# Approximate values from a learned model for known or invented materials

With ML-r²SCAN+U, we obtain for LaCrO3 (R-3c) (at 300 K) a lattice thermal conductivity at a crystallite size of 100 nm of 3.31 W/(m K).